Machine-learning estimates for real and hypothetical materials (not first-principles results).

SrY3Te2Pd6Se8 (R3m) was studied in ML-DFT (r2SCAN), where its imaginary part of the dielectric constant due to interband transitions at 0.75 eV equals 9.0.